Surrogate-model predictions

ML-predicted HSE06 gives Br on the O sublattice next to the W-on-Hf substitution in polar orthorhombic HfO2 (remark: shallow levels aren't counted) a thermodynamic charge transition level (+2/+1) from the valence band of 3.21 eV. ML-predicted HSE06 gives a vacant C site paired with substitutional Ge on the C site at nearest-neighbour distance in 4H-SiC (space group P63mc) (remark: shallow levels aren't counted) a -1/-2 ionization level above the VBM of 2.73 eV. surrogate HSE06 predicts that the first-neighbour pair formed by an extra O atom between lattice sites and one As atom in place of a host O atom in α-Al2O3 (remark: shallow levels aren't counted) has a thermodynamic charge transition level (+1/0) from the valence band of 3.23 eV.